Estimates for ideal, clean interfaces

According to ML-estimated r2SCAN+rVV10, rhombohedral Al2O3(0001)/SrCuAs(0001) has an ideal work of separation (W_sep) of 1.38 J m⁻². According to ML-estimated r2SCAN+rVV10, P63/mmc Co(0001) on Fd-3m C(111) (remark: this method failed a lab check: work of separation) has an ideal work of separation (W_sep) of 5.49 J m⁻². At the ML-estimated r2SCAN+rVV10 level, Fm-3m ThSe(100) on Fm-3m PbSe(110) (remark: this method failed a lab check: work of separation) shows an ideal work of separation (W_sep) of 0.97 J m⁻². According to ML-estimated r2SCAN+rVV10, Fm-3m Au(100) on Fm-3m SrS(100) (remark: this method failed a lab check: work of separation) has an ideal work of separation (W_sep) of 1.01 J m⁻².